Surrogate-model predictions

V3Ge(110) [Pm-3n]/Al(100) [Fm-3m]; estimated r²SCAN+rVV10; work of separation (WoS) 3.8 J/m2
TmTl(100) [Pm-3m]/MoN(10-10) [P63mc]; estimated r²SCAN+rVV10; work of separation (WoS) 3.7 J/m2
HfMo2(110) [Fd-3m]/LaGaO3(001) [Pnma]; estimated r²SCAN+rVV10 (remark: this method failed a lab check: work of separation); work of separation (WoS) 3.2 J/m2
Zr3Al3C5(0001) [P63/mmc]/ZnO(0001)A [P63mc]; estimated r²SCAN+rVV10 (remark: this method failed a lab check: work of separation); work of separation (WoS) 4.7 J/m2
Ti3B4(001) [Immm]/RbLaO2(0001) [R-3m]; estimated r²SCAN+rVV10 (remark: this method failed a lab check: work of separation); work of separation (WoS) 0.3 J/m2
LiZnN(110) [F-43m]/KAlF4(001) [P4/mbm]; estimated r²SCAN+rVV10; work of separation (WoS) 0.5 J/m2
YP(100) [Fm-3m]/KZnF3(100) [Pm-3m]; estimated r²SCAN+rVV10 (remark: this method failed a lab check: work of separation); work of separation (WoS) 1.2 J/m2
RhSi(100) [P213]/Ba2ZnAs2(110) [Ibam]; estimated r²SCAN+rVV10 (remark: this method failed a lab check: work of separation); work of separation (WoS) 1.2 J/m2
PtTe(0001) [R-3m]/HfS2(0001) [P-3m1]; estimated r²SCAN+rVV10 (remark: this method failed a lab check: work of separation); work of separation (WoS) 0.3 J/m2
ScGe(010) [Cmcm]/HfGe2(001) [Cmcm]; estimated r²SCAN+rVV10; work of separation (WoS) 2 J/m2
YAg(110) [Pm-3m]/ZrO2(110) [Fm-3m]; estimated r²SCAN+rVV10 (remark: this method failed a lab check: work of separation); work of separation (WoS) 2.8 J/m2
I4/mmm WSi2(001) on Fm-3m Ni(110); estimated r²SCAN+rVV10; work of separation (WoS) 4.5 J/m2
I4/mmm TiGa3(001) on P6/mmm Li3N(10-10); estimated r²SCAN+rVV10 (remark: this method failed a lab check: work of separation); work of separation (WoS) 2 J/m2
Ta3Al2C(110) [P4132]/Bi2Ir2O7(110) [Fd-3m]; estimated r²SCAN+rVV10; work of separation (WoS) 4 J/m2
K(110) on ZrSiO4(100) (zircon structure); estimated r²SCAN+rVV10 (remark: this method failed a lab check: a work of adhesion's change between two substrates); interfacial cleavage energy 0.7 J/m2
Pm-3m PdCu3(111) on Im-3m Ta(111); estimated r²SCAN+rVV10; work of separation (WoS) 4.1 J/m2